# Machine-learning estimates

## Bi7 Cu8 In1 Te24 (space group Ia-3d)
ML-HSE06 results
estimated band-gap energy: 0.00 eV

## α-Mg3Sb2(10-11)/orthorhombic Ba2ZnSb2(110) stack
ML-r²SCAN+rVV10 results
remark: this method failed a lab check
work of separation W_sep: 0.74 J/m2

## AlCu/HfO2 stack, interfacial oxygen 4.5 nm⁻²
ML-r²SCAN results
remark: a learned potential made the glass
unrelaxed work of separation: 3.54 J/m2

## Hf1 O5 Sr1 Ti1 (space group Pmma), (011) facet
ML-r²SCAN results
valence band maximum below the vacuum level: 6.01 eV

## Y2HfSnO7 (space group Fd-3m)
ML-r²SCAN+rVV10 results
G: 109 GPa

## amorphous Fe62Ni25P13
ML-r²SCAN results
remark: a learned potential made the glass
mass density: 7.61 g cm⁻³

## Rh1 Si8 Y4 (space group Pmm2)
ML-r²SCAN results
Drude plasma frequency: 3.79 eV

## Gd deposited on GaP(001)
ML-r²SCAN results
interfacial energy γ: -3.26 J/m2

## Hg0.1875Zn0.8125Se/In0.375Ga0.625P on InP(001)
ML-HSE06 + SOC results
remark: this method failed a lab check
barrier height for holes going from Hg0.1875Zn0.8125Se to In0.375Ga0.625P: -0.34 eV

## Ba1 Mo1 O4 (space group I41/a), Cl at an interstitial site, in the growth that favours it most
ML-r²SCAN with HSE06 band edges results
remark: further charges may be stable
defect formation energy with EF halfway between the VBM and CBM: 2.98 eV

## Nb2 Rh9 Zn1 (space group Pm)
ML-r²SCAN results
Drude plasma frequency: 4.24 eV

## Bi6 Cd3 Cu16 In3 Rb3 Sb2 (space group P4mm)
ML-r²SCAN results
estimated band-gap energy: 0.00 eV